1. Rh in Ti at 450 K: ML-r²SCAN grain boundary segregation free energy -0.5 eV
2. La5SSe5(201) in #12: ML-r²SCAN surface energy 0.6 J/m2
3. CeNiGa2 in Cmmm: ML-r²SCAN predicted E_gap 0.0 eV
4. La(001)/rutile-type TiO2(100): ML-r2SCAN+rVV10 with HSE06 band edges ΦBn 0.3 eV